Surrogate-model predictions

crystal  symmetry  system  functional  remark  result
Hf0.5Zr0.5O2 in hafnia's polar orthorhombic form, with Hf and Zr in alternate (001) planes  -  Ge on Zr's site next to Ta on Hf's site  ML-predicted HSE06  shallow levels aren't counted  -3/-5 thermodynamic level (from VBM) 5.37 eV
zircon, ZrSiO4  -  nearest-neighbour pair of the As-on-O substitution and Y substituting for Zr  ML-predicted HSE06  shallow levels aren't counted  ε(+2/+1) referenced to the valence band edge 2.1 eV
monoclinic HfO2  -  Li_Hf-H_i complex  ML-predicted HSE06  shallow levels aren't counted  ε(+1/0) referenced to the valence band edge 0.77 eV
C  Fd-3m  extra O atom between lattice sites with the Pd_C substitutional defect as its nearest neighbour  ML-estimated HSE06  shallow levels aren't counted  location of ε(-1/-2) above the valence band edge 4.43 eV
wurtzite AlN  P63mc  Zr_Al substitutional defect directly beside Na at a site normally held by Al  surrogate HSE06  shallow levels aren't counted  -1/-2 level, VBM-referenced 5.57 eV
α-GaN  -  interstitial Cr atom and the La_Ga substitutional defect on neighbouring sites  ML-estimated HSE06  shallow levels aren't counted  thermodynamic charge transition level (+3/+2) from the valence band 0.61 eV
ZB GaAs  -  nearest-neighbour configuration of an extra Fe atom between lattice sites and a single O interstitial  ML-HSE06  shallow levels aren't counted  ε(+1/0) above the valence band maximum 0.75 eV
HfSiO4  I41/amd  Al on the Si sublattice and the Be_Si substitutional defect on neighbouring sites  estimated HSE06  shallow levels aren't counted  -2/-3 charge-state transition energy above the VBM 2.25 eV
cubic CdTe  -  S_Te substitution next to tin in place of one cadmium atom  ML-estimated HSE06  shallow levels aren't counted  transition level above valence band (+2/0) 0.73 eV
quartz-type GeO2  -  B occupying one Ge site in the first coordination shell of substitutional Cd on the Ge site  surrogate HSE06  shallow levels aren't counted  ε(-1/-2) referenced to the valence band edge 2.79 eV
α-quartz SiO2  -  As on Si's site next to Fe on Si's site  ML-estimated HSE06  shallow levels aren't counted  +1/0 level relative to the VBM 1.12 eV
monoclinic ZrO2  -  F on O's site next to P on O's site  surrogate HSE06  shallow levels aren't counted  +8/+6 ionization level above the VBM 1.16 eV
silicon  -  1NN complex of the P-on-Si substitution with a single Fe interstitial  surrogate HSE06  shallow levels aren't counted  +2/+1 thermodynamic level (from VBM) 0.28 eV
bixbyite In2O3  Ia-3  first-neighbour pair formed by Sc substituting for In and a single In vacancy  estimated HSE06  shallow levels aren't counted  +1/0 charge-state transition energy above the VBM 1.02 eV
zinc-blende GaP  -  Zr occupying one Ga site in the first coordination shell of Si occupying one Ga site  ML-estimated HSE06  shallow levels aren't counted  transition level for +1/0 relative to the VBM 1.76 eV
BN  F-43m  extra, interstitial Cu atom beside the N vacancy  ML-estimated HSE06  shallow levels aren't counted  ε(+2/+1) − E_V 2.67 eV